# Approximate values from a learned model (not calculations)

melt-quenched amorphous Ga12Si18Sb49Te21 by ML-r2SCAN+D3 (remark: a learned potential made the glass) → formation energy -0.01 eV/atom